Neural-network predictions for real and hypothetical materials (not simulated directly):

Crystal	Functional	Remark	Estimated optical band gap Eg from the Tauc plot [eV]
Si0.63B0.37O1.21N0.4 glass	ML-r2SCAN with HSE06's shift	a learned potential made the glass; this method failed a lab check	5.61